Predictions of a model fitted to DFT (not calculations).

ML-PBEsol+SOC predicts that Zn12Fe9IrOs (P3m1) has a room-temperature resistivity of 49 μΩ·cm.